Rough figures, taken from calculations and perturbed at random

crystal & symmetry & case & theory & remark & result \\
\hline
α-quartz SiO$_{2}$ & - & arsenic substitutional on silicon adjacent to a silicon-site vacancy & approximate hybrid DFT (HSE06) & As_Si–v_Si(-1) has rearranged away from the named sites; the host may rearrange around As_Si–v_Si(-1) & (-1/0) CTL below the CBM 4.21 eV \\
bixbyite In$_{2}$O$_{3}$ & - & vacancy-assisted diffusion of substitutional yttrium on indium sites, 3- charge state & approximate DFT (r2SCAN) & - & energy barrier for three-dimensional migration 2.61 eV \\
wurtzite AlN & P63mc & C on N's site & approximate hybrid DFT (HSE06) & C_N(+5) may not be converged; C_N(+4) may not be converged & (+4/+5) CTL above the VBM -0.06 eV \\
garnet Al$_{5}$Y$_{3}$O$_{12}$ & - & As$_\text{i}$ diffusion, 1- charge state & approximate hybrid DFT (HSE06) & In r2SCAN a form with the displaced host atom further from the guest, or the host further rearranged, lies up to 0.4 eV below the lowest compact form; The lowest form's or the saddle's largest moves, in the smaller cell and then in HSE06, add up to over 0.8 Å, so HSE06's value is less sure & energy barrier for three-dimensional migration 0.76 eV \\
rutile GeO$_{2}$ & P4$_{2}$/mnm, No. 136 & arsenic substitutional on germanium adjacent to a germanium-site vacancy & approximate hybrid DFT (HSE06) & As_Ge–v_Ge can rearrange into a lower defect; v_Ge can rearrange into a lower defect & pairing energy (energy cost of separating the pair) for E$_{F}$ at midgap 1.83 eV \\
β-Ga$_{2}$O$_{3}$ & - & lithium substitutional on gallium adjacent to a lithium interstitial & approximate hybrid DFT (HSE06) & the host may rearrange around Li_Ga–Li_i(+2) & (+1/+2) CTL above the VBM 0.75 eV \\
α-Al$_{2}$O$_{3}$ & - & nitrogen substitutional on oxygen & approximate hybrid DFT (HSE06) & - & (+2/+3) CTL above the VBM 1.44 eV \\
cubic C & Fd$\bar{3}$m, No. 227 & substitutional nitrogen impurity adjacent to a substitutional sulfur impurity & approximate hybrid DFT (HSE06) & - & pairing energy (energy cost of separating the pair) for N$_\text{C}^{0}$ + S$_\text{C}^{+1}$ -> (N$_\text{C}$–S$_\text{C}$)$^{+1}$ 2.98 eV \\